ML estimates for real and hypothetical materials.

ML-DFT-r2SCAN run on IrNb (space group I4_1md), neutral vacancy on the niobium sublattice (VNb), under niobium-rich conditions finished: change in net magnetic moment = 0.00 μ_B
ML-DFT-r2SCAN run on stillwellite-type strontium boroarsenate, neutral vacancy on the oxygen sublattice (VO), under oxygen-rich conditions finished: change in net magnetic moment = 0.00 μ_B
ML-DFT-r2SCAN run on ScAg3 (space group Pm-3m), neutral Ag vacancy, Ag-rich finished: change in net magnetic moment = 0.00 μ_B
ML-DFT-r2SCAN run on PtSSi (space group P2_13), neutral vacancy on the silicon sublattice (VSi), under silicon-rich conditions finished: change in net magnetic moment = 0.01 μ_B
ML-DFT-r2SCAN run on gallium(III) antimonide (space group I4_1md), neutral vacancy on the gallium sublattice (VGa), under gallium-rich conditions finished: change in net magnetic moment = 0.00 μ_B
ML-DFT-r2SCAN run on diarsenic trioxide (space group Pccn), neutral vacancy on the arsenic sublattice (VAs), under arsenic-rich conditions finished: change in net magnetic moment = 1.01 μ_B
ML-DFT-r2SCAN run on LaRh2Ge2 (space group I4/mmm), neutral La vacancy, La-rich finished: change in net magnetic moment = 0.00 μ_B
ML-DFT-r2SCAN run on As2Co2Sr (space group I4/mmm), neutral vacancy on the arsenic sublattice (VAs), under arsenic-rich conditions finished: change in net magnetic moment = 0.01 μ_B
ML-DFT-r2SCAN run on lutetium orthotantalate (space group P2/c), neutral vacancy on the tantalum sublattice (VTa), under tantalum-rich conditions finished: change in net magnetic moment = 1.01 μ_B
ML-DFT-r2SCAN run on Au3Si12Sr8 (space group Cmm2), neutral vacancy on the strontium sublattice (VSr), under strontium-rich conditions finished: change in net magnetic moment = 0.00 μ_B
ML-DFT-r2SCAN run on rhodium aluminide (space group Pm-3m), neutral vacancy on the aluminum sublattice (VAl), under aluminum-rich conditions finished: change in net magnetic moment = 0.00 μ_B
ML-DFT-r2SCAN run on Al17P6 (space group P-4m2), neutral vacancy on the phosphorus sublattice (VP), under phosphorus-rich conditions finished: change in net magnetic moment = 0.01 μ_B
ML-DFT-r2SCAN run on Sc4Ge2Sb (space group I-42d), neutral Ge vacancy, Ge-rich finished: change in net magnetic moment = 0.77 μ_B
ML-DFT-r2SCAN run on Pd3RhSb8 (space group P2/m), neutral vacancy on the antimony sublattice (VSb), under antimony-rich conditions finished: change in net magnetic moment = 0.00 μ_B
ML-DFT-r2SCAN run on aluminium monotelluride (space group Pnma), neutral vacancy on the tellurium sublattice (VTe), under tellurium-rich conditions finished: change in net magnetic moment = 0.00 μ_B
ML-DFT-r2SCAN run on As2Ba3Cr2In2O5 (space group I4/mmm), neutral vacancy on the indium sublattice (VIn), under indium-rich conditions finished: change in net magnetic moment = 0.05 μ_B